formula; theory; remark; unrelaxed work of separation [J/m²]
Nb3W gate on a-Al2O3; ML-r²SCAN; a learned potential made the glass; 2.82
AuY gate on a-Al2O3; ML-r²SCAN; a learned potential made the glass; 2.64
crystalline Pd3Ru gate on a-Al2O3; ML-r²SCAN; a learned potential made the glass; 1.20
CaZr gate on a-HfO2; ML-r²SCAN; a learned potential made the glass; 3.03
Nb3Cu on amorphous ZrO2 with 2 O/nm² between them; ML-r²SCAN; a learned potential made the glass; 3.33
OsRh on amorphous ZrO2; ML-r²SCAN; a learned potential made the glass; 1.96
Pt3La gate on a-HfO2, interfacial oxygen 4.5 nm⁻²; ML-r²SCAN; a learned potential made the glass; 3.26
crystalline TiInN2 gate on a-ZrO2; ML-r²SCAN; a learned potential made the glass; 1.93